Estimated by a model fitted to DFT

At the surrogate DFT-HSE06 level, a defect pair of Al at the Si position and Se at the N position in β-silicon nitride (P6_3/m, no. 176) shows an association energy for neutral defects (isolated defects minus complex) of 5.08 eV.

At the surrogate DFT-r2SCAN level, Ag migration by the interstitial mechanism in Sc2O3 (Ia-3) (bixbyite, charge +2) shows a migration barrier of 1.51 eV.

According to ML-predicted DFT-HSE06, a defect pair of Br at the N position and a N vacancy in wurtzite aluminum nitride (P6_3mc, no. 186) (remark: shallow levels aren't counted) has a charge-state transition level (3+/5+) referenced to the VBM of 0.21 eV.

According to ML-predicted DFT-HSE06, a defect pair of Y at the Al position and F at an interstitial site in alpha-aluminum oxide (R-3c, no. 167) (remark: shallow levels aren't counted) has an acceptor ionization energy (-/0) of 1.88 eV.